K3Mg2SbO6(131) (space group C2/m)
functional: ML-r2SCAN
surface energy γ: 0.6 J/m²

C7H5O2I(1-10) (space group P1)
functional: ML-r2SCAN
surface energy γ: 0.1 J/m²

CsCa3PbBi(110) (space group Pmc21)
functional: ML-r2SCAN+rVV10
surface energy γ: 0.5 J/m²

Al12Zn13Cd2Ag2 (space group I-43m), (211) surface
functional: ML-r2SCAN
surface energy γ: 0.8 J/m²

TiSn15Br64(11-1) (space group P1)
functional: ML-r2SCAN+rVV10
surface energy γ: 0.1 J/m²

Zr2AlSi3(112) (space group Pmma)
functional: ML-r2SCAN
surface energy γ: 1.7 J/m²

Ta2Ti4Mn2N(110) (space group F-43m)
functional: ML-r2SCAN
surface energy γ: 2.4 J/m²

Nb7O8(100) (space group Fm-3m)
functional: ML-r2SCAN
surface energy γ: 1.5 J/m²

zinc arsenate (Zn3(AsO4)2) (space group P21/c), (010) slab
functional: ML-r2SCAN
surface energy γ: 0.6 J/m²

SrLa3SbSe4(101) (space group C2/c)
functional: ML-r2SCAN+rVV10
surface energy γ: 0.6 J/m²

CaMgMo2N4 (space group Cmm2), (131) surface
functional: ML-r2SCAN+rVV10
surface energy γ: 2.2 J/m²

TaNi2Rh (space group I4/mmm), (101) surface
functional: ML-r2SCAN+rVV10
surface energy γ: 3.1 J/m²